Machine-learning estimates, not calculations

With ML-predicted r2SCAN+rVV10, we obtain for LuRh2(100) on a Zr(10-10) substrate a work of separation of 4.73 J/m².
Calculations on the interface between Sn(100) and MoC(10−11) (tungsten carbide structure) with ML-predicted r2SCAN+rVV10 (remark: this method has passed no lab check, and failed one on pairs that react) yield a work of separation of 2.47 J/m².